{"compound": "YIr on CdS(0001)", "method": "ML-r²SCAN with HSE06 band edges", "remark": "this method failed a lab check", "n-type Schottky barrier height [eV]": -0.30}
{"compound": "InSiSe3 bilayer", "method": "ML-r²SCAN+rVV10", "remark": "this method failed a lab check", "work of adhesion [J/m2]": 0.251}
{"compound": "Ba2TaWO6", "space_group": "#225", "method": "ML-r²SCAN+U", "remark": "without LO-TO splitting", "highest optical phonon frequency at Γ [cm-1]": 774}
{"compound": "junction between β-(Y0.25In0.75)2O3 and β-Al0.25In0.25Ga1.5O3 grown on β-Ga2O3(−201)", "method": "an ML model of a dielectric-dependent hybrid + spin-orbit coupling", "remark": "this method failed a lab check", "conduction band offset ΔEc (positive if lower in β-Y0.5In1.5O3) [eV]": 0.23}